Machine-learning estimates for real and hypothetical materials.

Crystal & Space group & Case & Theory & Remark & Result \\
\hline
Ga$_{0.6875}$Al$_{0.3125}$Sb–gallium antimonide heterointerface on In$_{0.0625}$Ga$_{0.9375}$Sb(001) & - & - & ML-HSE06+SOC & this method failed a lab check & ΔE$_{c}$ (GaSb relative to Al$_{0.3125}$Ga$_{0.6875}$Sb) -0.3 eV \\
barium oxide (100) [Fm-3m]/copper cadmium tin sulfide (001) [I-42m] heterojunction & - & - & ML-r²SCAN+rVV10 with HSE06 band edges & - & ΔE$_{v}$ (BaO relative to Cu$_{2}$CdSnS$_{4}$) -0.6 eV \\
Y3Ti2NbN6 & Pnma & - & ML-HSE06 & - & estimated band gap 0.0 eV \\
IrMgCl$_{6}$ & C2 & - & ML-HSE06 & - & estimated band gap 0.7 eV \\
Ga$_{6}$Al$_{4}$Ba$_{15}$Te$_{18}$Se$_{12}$ & P4$_{3}$2$_{1}$2 & - & ML-r²SCAN+rVV10 & - & E$_{form}$ -1.6 eV/atom \\
copper germanium sulfide (010) [Cc]/cadmium selenide (10-10) [P6$_{3}$mc] heterojunction & - & - & ML-r²SCAN+rVV10 with HSE06 band edges & - & ΔE$_{v}$ (Cu$_{2}$GeS$_{3}$ relative to CdSe) 0.7 eV \\
Y$_{3}$Zr/a-ZrO$_{2}$ interface, with 7 O/nm² at the interface & - & - & ML-r2SCAN & a learned potential made the glass; this method failed a lab check & effective metal work function 3.5 eV \\
Sn$_{4}$Pt$_{2}$CaBa & Amm2 & - & ML-r2SCAN & - & estimated band gap 0.0 eV \\
Al$_{2}$CuAgO$_{4}$ & P-6m2 & O vacancy (V$_{\mathrm{O}}$) & ML-DD-RSH-CAM & further charges may be stable & (+/0) charge transition level above the VBM 1.3 eV \\
a-Si$_{2}$As$_{22}$S$_{76}$ (at.%) & - & - & ML-HSE06 & a learned potential made the glass & estimated energy gap excluding band tails 2.9 eV \\
K2SeO4 & Pnma & - & ML-HSE06 & - & estimated band gap 6.0 eV \\
single-layer palladium diselenide contacted by molybdenum(100) & - & - & ML-r²SCAN+rVV10 with HSE06 band edges & this method failed a lab check & electron Schottky barrier 1.3 eV \\
film of Sc$_{2}$Pt on silicon(001), with W segregation & - & - & ML-r²SCAN with HSE06 band edges & this method failed a lab check & electron Schottky barrier 0.2 eV \\
Al$_{8}$P$_{6}$Te$_{3}$ & P3m1 & - & ML-r²SCAN and r²SCAN+rVV10 & - & ε$_{inf}$ 7.7 \\
film of RhSn on silicon(111) & - & - & ML-r2SCAN & - & interfacial energy 0.0 J/m^2 \\
K2NaH20I2N7 & P-1 & - & ML-r²SCAN and r²SCAN+rVV10 & - & ε$_{s}$ 5.2 \\